Estimates, from a fitted model

For each compound: ML-estimated mean atomic volume [Å³]; ML-estimated Debye temperature [kelvin]; ML-estimated polycrystalline bulk modulus [GPa]; ML-estimated temperature of fusion [K]
MoH6C3Te2O6 | 13.03 230 15.3 547
FeH2Pt3OF9 | 12.37 230 49.3 680
Sr3ZnSb2O9 | 12.94 390 138 1854
EuGeRh3 | 16.54 240 141 1656
Ca3Nb6Si4O26 | 12.52 530 98 1740
Ti2SeC | 13.44 620 172 2540
Nd3OsO7 [Cmcm, #63] | 13.76 400 140 2095
Rh3.8Ir0.2Si5 | 13.88 450 200 1699